{"compound": "Ba3Cd3In2Ga2Co8C12", "space_group": "C2/m, No. 12", "method": "ML-r2SCAN+rVV10", "Young's modulus [GPa]": 114}
{"compound": "Sc2Zr3Pt4", "space_group": "P3m1", "method": "ML-r2SCAN meta-GGA", "Young's modulus [GPa]": 113}